To the reader: each result here is what a machine-learned model estimates the named functional would give, not a calculation or measurement. Some random noise has been added.

Here the interfacial work of separation for the Sn(100)/Ni2Si(210) (Co2Si structure) boundary decorated with 5.6e14 F atoms per square centimetre (remark: not checked against measurements) is given by ML-r2SCAN as 0.97 J/m2.
The short answer is that the ML-r2SCAN+rVV10 relaxed adhesion energy (work per area to split the interface, minimized over which surface keeps the impurity) for the Cr(110)/A-type sesquioxide-type La2O3(0001) junction incorporating Cl impurities at 1.2e15 cm⁻² (remark: this method failed a lab check: a work of adhesion's change between two substrates) is 0.8 J/m2.
For the work of separation for C-ended ζ-Fe2N-type W2C(110) coated with Ru(0001), with Cl impurities at 2.5e14 cm⁻² at the boundary (remark: not checked against measurements), the ML-r2SCAN value is 1.3 J/m².
The short answer is that the ML-r2SCAN+rVV10 relaxed separation work (lower of the values for leaving the impurity on the film or on the substrate) for Pb(111) on RuB2(110) (ruthenium diboride structure) with a sheet density of 1.3e15 C atoms per cm² where the two meet (remark: this method has passed no lab check, and failed one on pairs that react) is 1.07 J/m².
The relaxed separation energy per unit area obtained with ML-r2SCAN for N-ended Ti3AlN(001) (antiperovskite structure) covered first with N at 0.38 monolayer coverage and then with Cr(110) (remark: not checked against measurements) is 2.2 J/m².
ML-r2SCAN+rVV10 relaxed separation energy per unit area for Sb(0001) on MnP-type NiGe(011) with Cr at a dose of 1.3e15 cm^-2 where the two meet (remark: this method has passed no lab check, and failed one on pairs that react): 1.7 J/m2.
When an interface holding 6.7 atoms/nm² of H between Ni(001) and rock salt-type LiF(110) (remark: not checked against measurements) is treated with ML-r2SCAN, the impurity-modified work of separation is 0.5 J/m2.
The entry for an overlayer of Sn(100) on HfO2(001) (baddeleyite structure) with F at 11.4 atoms per nm² at the buried interface (remark: not checked against measurements) records the ML-r2SCAN impurity-modified work of separation as about 1.5 J/m².
Based on ML-r2SCAN+rVV10, the relaxed work of separation (impurity left on the energetically preferred surface) for Sn(100)/HfN(001) (rock salt structure) with 7.1 atoms/nm² of Cr between film and substrate (remark: this method has passed no lab check, and failed one on pairs that react) is estimated at about 3.57 J/m2.
Checked the ML-r2SCAN relaxed separation work for a film of Al(111) on Si3N4(10-10) (β-silicon nitride structure) with 3/4 ML of F at the interface (remark: not checked against measurements) and got 2.7 J/m².
The predicted film-substrate work of separation (including relaxation, with the impurity remaining on the surface where it is more stable) for Os(0001) on β-YF3-type YF3(001) with an amount of F equivalent to 0.14 ML between them (remark: not checked against measurements), using ML-r2SCAN, is 0.66 J/m2.
Entry for Pt(111)/La2O3(0001) (A-type sesquioxide structure) with H at a dose of 2.1e14 cm^-2 between film and substrate (remark: not checked against measurements): ML-r2SCAN relaxed work of separation (impurity left on the energetically preferred surface) = 0.9 J/m2.
